## K2NaTaS4 (#70)
ML-r2SCAN+rVV10 results
hole mass parallel to the c-axis: 4.6 mₑ

## Ca2Zn3In2 (#12)
ML-DFT (r2SCAN) results
RMS Fermi velocity: 7.06 ×10⁵ m/s